Output of a DFT surrogate:

We ran ML-DFT-r2SCAN on orthorhombic In$_2$AgZn$_3$ (Cmmm) and found that its shear modulus is 15.1 GPa.
When NbMo4Cr (P4/mmm) is calculated with ML-DFT-r2SCAN, the energy of formation is 0.04 eV/atom.
When KY4GaO8 (Cmmm) is calculated with ML-DFT-HSE06, the estimated band gap is 4.92 eV.
We ran ML-DFT-r2SCAN on HfNi$_2$Ga on InAlP$_2$(110) and found that its interface energy is 0.43 J/m².
When amorphous Y0.6Zr0.4O1.7 on monolayer MoS2 is calculated with ML-r2SCAN with hybrid band edges (remark: a learned potential made the glass; this method failed a lab check), the electron barrier is 3.10 eV.
We ran ML-r2SCAN with HSE06 band edges on Er5Ga3 on GaN(0001) (remark: this method failed a lab check; 4f levels left out) and found that its electron barrier is 0.63 eV.
We ran ML-r2SCAN+rVV10 with HSE06 band edges on a monoclinic HfO$_2$(11$\bar{1}$)/MgTa$_2$O$_6$(100) heterostructure and found that its valence offset (film less substrate) is 0.27 eV.
We ran ML-RPBE on orthorhombic InSnTe$_2$ (110) (Pnnm) and found that its adsorption energy of HCOO by RPBE is -0.43 eV.
When In6Ga13Ni6Sn (P-6m2) is calculated with ML-DFT-r2SCAN, the mean linear thermal expansion at 300 K is 17.1 ppm/K.
When tetragonal YFeGe (P4/nmm) is calculated with ML-DFT-r2SCAN (remark: without LO-TO splitting), the top optical phonon is 243 cm-1.
We ran ML-r2SCAN+rVV10 on a TiN(001) coating on Sr$_2$TiO$_4$(001) (remark: this method failed a lab check) and found that its work of separation is 0.90 J/m².
We ran ML-DFT-r2SCAN on orthorhombic CdTi$_4$O$_9$ (001) (Pmmn) and found that its ionization energy is 7.20 eV.